Estimates for ideal, clean interfaces

ML-predicted r2SCAN+rVV10 gives cubic PdCu₃ (100) grown on zinc-blende AlSb (110) (remark: this method failed a lab check: work of separation) a work of separation of 2.11 J/m².
ML-predicted r2SCAN+rVV10 gives trigonal Ti₂O (011̄1) grown on fcc Al (111) a work of separation of 2.52 J/m².